Machine-learning estimates, not calculations

Formula	Symmetry	Case	Functional	Remark	Result
ferroelectric orthorhombic HfO2	-	nearest-neighbour configuration of Ca substituting for Hf and the Ta_Hf substitutional defect	ML-predicted HSE06	shallow levels aren't counted	-6/-7 thermodynamic level (from VBM) 5.97 eV
4H-SiC	P63mc	Be_Si substitution paired with a N_i interstitial	ML-estimated HSE06	shallow levels aren't counted	transition level above valence band (+1/0) 0.78 eV